Machine-learning estimates, not calculations

Compound & Symmetry & System & Theory & Result \\
\hline
carbon (C) & #227 & iron-sulfur pair (Fe$_{\mathrm{i}}$–S$_{\mathrm{C}}$) & ML-DFT-HSE06 & binding energy (S$_{\mathrm{C}}^{×}$ + Fe$_{\mathrm{i}}^{×}$ → (S$_{\mathrm{C}}$-Fe$_{\mathrm{i}}$)$^{×}$, energy released on pairing) 2.54 eV \\
wurtzite GaN & P63mc & Mn on Ga's site next to P on N's site & estimated DFT-HSE06 & binding energy (neutral defects, energy released on pairing) 0.64 eV \\
2H-aluminum nitride & - & carbon-arsenic pair (C$_{\mathrm{N}}$–As$_{\mathrm{N}}$) & estimated DFT-HSE06 & binding energy (As$_{\mathrm{N}}^{×}$ + C$_{\mathrm{N}}^{×}$ → (As$_{\mathrm{N}}$-C$_{\mathrm{N}}$)$^{×}$, energy released on pairing) 0.74 eV \\
HfSiO4 & I41/amd & Ga on Hf's site next to In on Si's site & estimated DFT-HSE06 & binding energy (Ga$_{\mathrm{Hf}}$′ + In$_{\mathrm{Si}}$′ → (Ga$_{\mathrm{Hf}}$-In$_{\mathrm{Si}}$)′′, energy released on pairing) 0.03 eV \\
boron nitride (BN) & #216 & phosphorus-aluminum pair (P$_{\mathrm{N}}$–Al$_{\mathrm{B}}$) & ML-predicted DFT-HSE06 & binding energy (Al$_{\mathrm{B}}^{×}$ + P$_{\mathrm{N}}^{•}$ → (Al$_{\mathrm{B}}$-P$_{\mathrm{N}}$)$^{•}$, energy released on pairing) -0.45 eV \\
zinc-blende gallium arsenide & - & chromium-zinc pair (Cr$_{\mathrm{i}}$–Zn$_{\mathrm{Ga}}$) & ML-predicted DFT-HSE06 & binding energy (neutral defects, energy released on pairing) 1.53 eV \\
diamond cubic silicon & #227 & cobalt-platinum pair (Co$_{\mathrm{i}}$–Pt$_{\mathrm{Si}}$) & ML-estimated DFT-HSE06 & binding energy (Pt$_{\mathrm{Si}}^{×}$ + Co$_{\mathrm{i}}^{•}$ → (Pt$_{\mathrm{Si}}$-Co$_{\mathrm{i}}$)$^{•}$, energy released on pairing) 0.63 eV \\
corundum (alumina) & - & zirconium-manganese pair (Zr$_{\mathrm{Al}}$–Mn$_{\mathrm{Al}}$) & surrogate DFT-HSE06 & binding energy (Mn$_{\mathrm{Al}}$′′ + Zr$_{\mathrm{Al}}$′ → (Mn$_{\mathrm{Al}}$-Zr$_{\mathrm{Al}}$)′′′, energy released on pairing) 0.48 eV \\
beta-silicon nitride & - & zinc-phosphorus pair (Zn$_{\mathrm{Si}}$–P$_{\mathrm{Si}}$) & estimated DFT-HSE06 & binding energy (P$_{\mathrm{Si}}^{•}$ + Zn$_{\mathrm{Si}}$′′ → (P$_{\mathrm{Si}}$-Zn$_{\mathrm{Si}}$)′, energy released on pairing) 1.48 eV \\
rutile TiO2 & P42/mnm & Ag on Ti's site next to Zr on Ti's site & ML-DFT-HSE06 & binding energy (Ag$_{\mathrm{Ti}}^{×}$ + Zr$_{\mathrm{Ti}}^{×}$ → (Ag$_{\mathrm{Ti}}$-Zr$_{\mathrm{Ti}}$)$^{×}$, energy released on pairing) -0.02 eV \\
ordered Hf$_{0.5}$Zr$_{0.5}$O$_2$ & #7 & chromium-gallium pair (Cr$_{\mathrm{i}}$–Ga$_{\mathrm{Hf}}$), an ordered alloy & ML-estimated DFT-HSE06 & binding energy (Ga$_{\mathrm{Hf}}$′ + Cr$_{\mathrm{i}}^{••••}$ → (Ga$_{\mathrm{Hf}}$-Cr$_{\mathrm{i}}$)$^{•••}$, energy released on pairing) 1.86 eV \\
4H-silicon carbide & - & iodine-germanium pair (I$_{\mathrm{C}}$–Ge$_{\mathrm{Si}}$) & ML-estimated DFT-HSE06 & binding energy (Ge$_{\mathrm{Si}}^{×}$ + I$_{\mathrm{C}}^{••}$ → (Ge$_{\mathrm{Si}}$-I$_{\mathrm{C}}$)$^{••}$, energy released on pairing) -0.01 eV \\
hexagonal germanium dioxide & - & tungsten-carbon pair (W$_{\mathrm{Ge}}$–C$_{\mathrm{O}}$) & ML-estimated DFT-HSE06 & binding energy (C$_{\mathrm{O}}$′′ + W$_{\mathrm{Ge}}^{×}$ → (C$_{\mathrm{O}}$-W$_{\mathrm{Ge}}$)′′, energy released on pairing) 1.21 eV \\
monoclinic hafnium oxide & - & iron-barium pair (Fe$_{\mathrm{Hf}}$–Ba$_{\mathrm{Hf}}$) & estimated DFT-HSE06 & binding energy (neutral defects, energy released on pairing) 1.2 eV \\
2H-tungsten disulfide & - & barium-arsenic pair (Ba$_{\mathrm{W}}$–As$_{\mathrm{W}}$) & ML-DFT-HSE06 & binding energy (As$_{\mathrm{W}}$′ + Ba$_{\mathrm{W}}^{×}$ → (As$_{\mathrm{W}}$-Ba$_{\mathrm{W}}$)′, energy released on pairing) 0.89 eV \\
zinc-blende Si$_{0.5}$Ge$_{0.5}$ & - & nitrogen-scandium pair (N$_{\mathrm{i}}$–Sc$_{\mathrm{Ge}}$), an ordered alloy & estimated DFT-HSE06 & binding energy (Sc$_{\mathrm{Ge}}$′ + N$_{\mathrm{i}}^{•}$ → (Sc$_{\mathrm{Ge}}$-N$_{\mathrm{i}}$)$^{×}$, energy released on pairing) 0.99 eV \\
cuprite (cuprous oxide) & - & silicon-hafnium pair (Si$_{\mathrm{O}}$–Hf$_{\mathrm{Cu}}$) & ML-estimated DFT-HSE06 & binding energy (neutral defects, energy released on pairing) 0.32 eV \\
rutile tin dioxide & #136 & vanadium interstitial paired with a selenium-on-oxygen substitution & ML-estimated DFT-HSE06 & binding energy (E$_F$ at the VBM, energy released on pairing) -1.99 eV \\
IGZO (InGaZnO$_4$) & #10 & tantalum-silicon pair (Ta$_{\mathrm{Zn}}$–Si$_{\mathrm{Ga}}$), an ordered alloy & surrogate DFT-HSE06 & binding energy (Si$_{\mathrm{Ga}}^{•}$ + Ta$_{\mathrm{Zn}}^{•••}$ → (Si$_{\mathrm{Ga}}$-Ta$_{\mathrm{Zn}}$)$^{••••}$, energy released on pairing) -0.69 eV \\
monoclinic zirconia & #14 & indium-chlorine pair (In$_{\mathrm{Zr}}$–Cl$_{\mathrm{O}}$) & ML-estimated DFT-HSE06 & binding energy (Cl$_{\mathrm{O}}^{•••}$ + In$_{\mathrm{Zr}}$′ → (Cl$_{\mathrm{O}}$-In$_{\mathrm{Zr}}$)$^{••}$, energy released on pairing) 1.27 eV \\
α-tin monoxide & #129 & cobalt-cobalt pair (Co$_{\mathrm{i}}$–Co$_{\mathrm{i}}$) & surrogate DFT-HSE06 & binding energy (Co$_{\mathrm{i}}^{•}$ + Co$_{\mathrm{i}}^{•}$ → (Co$_{\mathrm{i}}$-Co$_{\mathrm{i}}$)$^{••}$, energy released on pairing) -0.02 eV \\
alpha-quartz silica & #154 & iron-boron pair (Fe$_{\mathrm{i}}$–B$_{\mathrm{Si}}$) & ML-predicted DFT-HSE06 & binding energy (B$_{\mathrm{Si}}^{×}$ + Fe$_{\mathrm{i}}^{•}$ → (B$_{\mathrm{Si}}$-Fe$_{\mathrm{i}}$)$^{•}$, energy released on pairing) 3.04 eV \\
cubic indium phosphide & #216 & chlorine-sulfur pair (Cl$_{\mathrm{i}}$–S$_{\mathrm{P}}$) & ML-DFT-HSE06 & binding energy (S$_{\mathrm{P}}^{•}$ + Cl$_{\mathrm{i}}^{•}$ → (S$_{\mathrm{P}}$-Cl$_{\mathrm{i}}$)$^{••}$, energy released on pairing) -0.22 eV \\
sinoite (disilicon dinitride oxide) & - & sodium-silver pair (Na$_{\mathrm{i}}$–Ag$_{\mathrm{Si}}$) & ML-DFT-HSE06 & binding energy (Ag$_{\mathrm{Si}}$′′ + Na$_{\mathrm{i}}^{•}$ → (Ag$_{\mathrm{Si}}$-Na$_{\mathrm{i}}$)′, energy released on pairing) 2.24 eV \\
2H-molybdenum disulfide & - & lithium-carbon pair (Li$_{\mathrm{Mo}}$–C$_{\mathrm{S}}$) & ML-estimated DFT-HSE06 & binding energy (C$_{\mathrm{S}}$′ + Li$_{\mathrm{Mo}}$′ → (C$_{\mathrm{S}}$-Li$_{\mathrm{Mo}}$)′′, energy released on pairing) 0.89 eV \\
zinc telluride (ZnTe) & #216 & iron-calcium pair (Fe$_{\mathrm{Zn}}$–Ca$_{\mathrm{Zn}}$) & ML-DFT-HSE06 & binding energy (E$_F$ at midgap, energy released on pairing) 0.1 eV \\
beta-gallium oxide & #12 & sulfur-lanthanum pair (S$_{\mathrm{O}}$–La$_{\mathrm{Ga}}$) & ML-estimated DFT-HSE06 & binding energy (La$_{\mathrm{Ga}}^{×}$ + S$_{\mathrm{O}}^{••}$ → (La$_{\mathrm{Ga}}$-S$_{\mathrm{O}}$)$^{••}$, energy released on pairing) 0.25 eV \\
cubic indium oxide & - & vanadium interstitial paired with a manganese interstitial & ML-DFT-HSE06 & binding energy (Fermi level at the host's own trapped hole's level, energy released on pairing) -3.29 eV \\
zinc-blende cadmium telluride & #216 & nickel-sodium pair (Ni$_{\mathrm{Cd}}$–Na$_{\mathrm{Cd}}$) & ML-DFT-HSE06 & binding energy (E$_F$ at the CBM, energy released on pairing) 0.09 eV \\
magnesium oxide (MgO) & #225 & vacancy-fluorine pair (v$_{\mathrm{O}}$–F$_{\mathrm{O}}$) & ML-estimated DFT-HSE06 & binding energy (F$_{\mathrm{O}}^{•}$ + v$_{\mathrm{O}}^{×}$ + e⁻ → (F$_{\mathrm{O}}$-v$_{\mathrm{O}}$)$^{×}$, energy released on pairing) 0.16 eV \\
B4 zinc oxide & - & lithium-vacancy pair (Li$_{\mathrm{i}}$–v$_{\mathrm{Zn}}$) & ML-predicted DFT-HSE06 & binding energy (v$_{\mathrm{Zn}}$′′ + Li$_{\mathrm{i}}^{•}$ → (v$_{\mathrm{Zn}}$-Li$_{\mathrm{i}}$)′, energy released on pairing) 2.51 eV \\
hexagonal La2O3 & P-3m1 & S on O's site next to interstitial O & surrogate DFT-HSE06 & binding energy (neutral defects, energy released on pairing) 1.35 eV \\